- Cs3Na4AuS4 in P-1, (001) surface, from the bulk band edges: ML-r²SCAN VBM depth below vacuum 2.7 eV
- Nb5Ti in Cmmm: ML-r²SCAN bulk modulus B 158 GPa
- orthorhombic MoP2(111)/tetragonal AlGaAs2(100) [zincblende (110)]: ML-r2SCAN+rVV10 (remark: this method failed a lab check) ideal work of separation (W_sep) 1.3 J/m²
- Li3GdS3 in P-31m: ML-r²SCAN high-frequency dielectric constant ε_∞ (r2SCAN) 4.6
- La4ThBi5 in I4/m: ML-r2SCAN+rVV10 estimated E_gap 0.0 eV
- TaBr4 in C2/m: ML-r2SCAN+rVV10 average lattice thermal conductivity κ_L at 300 K without isotope scattering (Boltzmann transport equation, r2SCAN) 2.0 W m⁻¹ K⁻¹
- Cu3Ta in I41/acd: ML-r²SCAN enthalpy of formation 0.1 eV per atom
- diamond(110) contacted by VH2: ML-r2SCAN with HSE06 band edges (remark: this method failed a lab check) electron Schottky barrier 4.3 eV
- Si33.9La2.2O49.9N14.1 glass: ML-r²SCAN (remark: a learned potential made the glass) ΔE_f -2.5 eV per atom
- KGaUO5 in C2/c: ML-HSE06 estimated E_gap 4.0 eV
- Cs2Na4Zn2O5 in P42/mnm, Rh-for-Na substitution (Rh_Na): ML-HSE06 (remark: further charges may be stable) charge-state transition level (+1/0) referenced to the VBM 2.1 eV
- YBSe3 in P-1: ML-HSE06 high-frequency dielectric constant 5.9
- amorphous Ga52Si41S7 oxide: ML-r²SCAN (remark: a learned potential made the glass) zero-frequency dielectric constant 6.7
- ordered Ge0.5Si0.5O2 in I41md, (100) surface: ML-r²SCAN VBM depth below vacuum 8.2 eV
- two-layer RhSe slab: ML-r2SCAN+rVV10 (remark: this method failed a lab check) work of adhesion (W_ad) 0.54 J/m²
- K2Sn2O3 in R32: ML-r2SCAN and r2SCAN+rVV10 static dielectric constant ε_0 9
- Ni3O2(BO3) in Pbam: ML-r2SCAN+U bulk modulus B 188 GPa
- SrYAuTe3 in P1: ML-r2SCAN+rVV10 estimated E_gap 0.9 eV
- Rb2KMnF4 in P21/m: ML-r2SCAN+U and HSE06 static dielectric constant ε_0 8
- 1L-BiOI contacted by CoSi2(111): ML-r2SCAN+rVV10 with HSE06 band edges (remark: this method failed a lab check) electron Schottky barrier 0.1 eV
- In0.375Ga0.625As0.875Sb0.125–Hg0.5Zn0.1875Cd0.3125Se heterointerface on a (001) InP substrate: ML-HSE06 + spin-orbit coupling (remark: this method failed a lab check) conduction band offset E_c(second layer) − E_c(first layer) -0.5 eV
- antiperovskite K3OBr, F-for-O substitution (F_O): ML-r2SCAN+rVV10 with HSE06 band edges (remark: further charges may be stable) charge-state transition level (+1/0) referenced to the VBM 2.3 eV
- GaTaO4 in P2/c, V on Ta's site: ML-r2SCAN with HSE06 band edges (remark: further charges may be stable) charge-state transition level (+1/0) referenced to the VBM 1.0 eV
- Sm5Pt2Sn in I4/mcm, (001) surface: ML-r²SCAN E_vac − E_F 3.7 eV
- InAlSb (In content 31.25%)–AlGaSb (Al content 6.25%) heterointerface on a (001) InP substrate: ML-HSE06 + spin-orbit coupling (remark: this method failed a lab check) valence band offset E_v(first layer) − E_v(second layer) -0.2 eV
- Ti2Pd8Sb in C2/m: ML-r²SCAN electrical resistivity at 300 K 51 μΩ-cm
- monolayer SnS2 on ZrSiSe: ML-r2SCAN+rVV10 with HSE06 band edges (remark: this method failed a lab check) electron Schottky barrier 0.3 eV
- tetragonal Cu2ZnGeSe4(101)/B3 AlSb(110) interface: ML-r2SCAN+rVV10 with HSE06 band edges valence band offset E_v(film) − E_v(substrate) -0.2 eV
- La3CuS5 in P-6, Cu diffusion via vacancies, ion charge: 2, path: the easiest: ML-HSE06 on a learned potential's paths diffusion barrier 0.9 eV
- CdGa4S7 in C2, S on the Ga site (S_Ga): ML-r2SCAN+rVV10 with HSE06 band edges (remark: further charges may be stable) charge-state transition level (+1/0) referenced to the VBM 1.0 eV
- cubic NaF(100)/cubic C(111) interface: ML-r2SCAN+rVV10 with HSE06 band edges valence band offset E_v(film) − E_v(substrate) -1.3 eV
- RbSn2(AsO4)3 in R-3c: ML-r2SCANh (remark: without LO-TO splitting) highest phonon wavenumber at q = 0 (without LO–TO splitting) 1021 cm-1